Estimates, from a fitted model

# ML-estimated high-frequency dielectric constant
Ca<sub>3</sub>F<sub>15</sub>K<sub>3</sub>SbTl is 2.10
CoYb<sub>2</sub>S<sub>4</sub> is 7.4
Zn<sub>2</sub>P<sub>2</sub>Se<sub>7</sub> is 6.7
K<sub>3</sub>Ba<sub>2</sub>Pd<sub>2</sub>Cl<sub>11</sub> is 2.93
Dy2Zr2O7 is 4.23
KTl<sub>3</sub>F<sub>4</sub> is 3.46
KMg<sub>4</sub>B<sub>3</sub>O<sub>9</sub> is 2.55
Cr2Zn2H2O9 [C2/c] is 4.04